Estimated by a model fitted to DFT

surrogate r²SCAN+rVV10 gives R-3m Sr2NBr(0001) on P4/nmm LaSF(001) an ideal work of separation (W_sep) of 0.3 J/m².
surrogate r²SCAN+rVV10 gives the hexagonal ZrB2(10-11)/tetragonal Nb3B2(110) interface an ideal work of separation (W_sep) of 4.5 J/m².